Calculated results with some random noise added

[approximate HSE06] baddeleyite-type HfO2, Sr_Hf-V_O complex (remark: the host may rearrange around Sr_Hf(0)): neutral complex dissociation energy = 7.49 eV
[approximate HSE06] beta-Ga2O3, C_O-Mg_Ga complex: binding energy of the pair in charge state -1 = -1.35 eV
[approximate HSE06] theta-Al2O3 (space group C2/m), Al monovacancy adjacent to the N_O substitutional defect (remark: N_O–v_Al can rearrange into a lower defect; the host may rearrange around v_Al(+1)): binding energy of the complex formed via N_O(+2) + v_Al(+1) → N_O–v_Al(+3) = 6.93 eV
[approximate HSE06] GaN (space group P63mc), Ge migration by the interstitial mechanism, wurtzite, charge +4 (remark: In r2SCAN a form with the displaced host atom further from the guest, or the host further rearranged, lies up to 0.5 eV below the lowest compact form): migration energy (within the (0 0 1) plane) = 1.39 eV